Task: estimate the ML model of the bands' velocities (r2SCAN, with PBEsol's spin-orbit correction) result for NbAgSn2 (I4/mmm).
Answer: plasma energy in r2SCAN 2.35 eV